Approximate values: calculated results with some random noise added.

For reference, the approximate DFT-r2SCAN energy relative to the main interface site (in place of Ge, in the second atomic layer of Ge) for Te_Ge at the GaAs/Ge(001) heterointerface (areal density 1.55 × 10¹⁴ cm⁻²) is about -0.1 eV.
Note on Pt (111)/monolayer BiOBr (remark: this method failed a lab check: a barrier's change between two contacts, against spectra): electron barrier with approximate r2SCAN+rVV10 with HSE06 band edges is about 0.17 eV.
Using approximate DFT-HSE06, we find that the transition level above valence band (-1/-3) for Ca on the Zr site complexed with F at an interstitial site in monoclinic zirconium oxide (remark: Ca_Zr–F_i(-1) can rearrange into a lower defect; the host may rearrange around Ca_Zr–F_i(-1); Ca_Zr–F_i can rearrange into a lower defect) is about 2.33 eV.
For substitutional P on Ge or Si sites at the Ge/Si0.25Ge0.75(001) interface (areal density 1.59 × 10¹⁴ cm⁻²) (remark: the alloy is an ordered stand-in), the approximate DFT-HSE06 segregation energy (from the interior of Si0.25Ge0.75) is about 0.05 eV.
For Cu_i diffusion in α-quartz germanium oxide (P3121, no. 152, q=+2, unpaired electrons: 1), the migration barrier (along [0 0 1]) expected from approximate DFT-r2SCAN is 0.17 eV.
Property: electron barrier; system: Ti3C2Cl2/monolayer MoSe2 (remark: this method failed a lab check: a barrier's change between two contacts, against spectra); approximate r2SCAN+rVV10 with HSE06 band edges value: 0.36 eV.
Our approximate DFT-r2SCAN estimate of the transition level above valence band (-3/-4) for F on O's site next to Hf on Al's site in α-Al2O3 (R-3c) (remark: some electrons of F_O–Hf_Al(-3) may be the host's own; some electrons of F_O–Hf_Al(-4) may be the host's own) is about 7.11 eV.
Approximate DFT-HSE06 puts the top of the highest hop in which the guest moves for vacancy-mediated Sn diffusion on the Si sublattice in 3C-carborundum (F-43m, no. 216, q=-1, unpaired electrons: 1) (remark: The final single points moved r2SCAN's barrier by -0.13 eV, so it depends on the k-points, or on which electronic state a run finds; At the lowest form or the saddle a carrier is only weakly bound, and spreads over much of the supercell) at about 3.98 eV.
